orthorhombic Ba-In-Ag compound Ba₃In₉Ag₂ [Immm] | ML-r²SCAN | interband contribution to ε_2 at 1 eV 39.2
orthorhombic yttrium ruthenium iridium carbide (Y₂RuIrC) [Imma] | ML-r²SCAN | elastic stiffness C44 40.4 GPa
Sr8Mn8VAs7O8 [I-4m2] | ML-r2SCAN+rVV10 | density of states at the Fermi level 0.121 per eV per atom
Cs2SrCdBr6 [P-3m1] | ML-r2SCAN+U+rVV10 | predicted minimum direct band gap 3.76 eV
NiMn2Zn [Cm] | ML-r²SCAN | V/N 13.0 Å3/atom
cubic calcium palladium silicide (Ca₅Pd₆Si₆) [Im3̄m] | ML-r²SCAN | density of states at the Fermi level 0.307 per eV per atom
trigonal In-Ga-Fe-Au compound In₅Ga₂FeAu₅ [P3] | ML-r²SCAN | resistivity–mean free path product along the best axis 16.5 ×10⁻¹⁶ Ω m²
LuMo2Si2 [I4/mmm] | ML-r²SCAN | L* 78.3